Approximate values from a learned model for materials that may not exist (not first-principles results):

Formula, Symmetry, Method, Remark, Result
Y2CuS4, "P21/c, monoclinic", ML-DFT-r2SCAN, without LO-TO splitting, highest phonon wavenumber at q = 0 (without LO–TO splitting) 381 cm-1
crystalline Ir3Pt/amorphous Al2O3 stack, -, ML-DFT-r2SCAN, a learned potential made the glass, work of separation with slabs frozen at the interface geometry 1.22 J/m2
SrGe2 (10-14), "R-3m, rhombohedral", ML-DFT-r2SCAN, -, work function 3.47 eV
W (110) on top of baddeleyite-structured ZrO2 (111), -, ML-r²SCAN+rVV10 with HSE06 band edges, -, electron barrier height 1.30 eV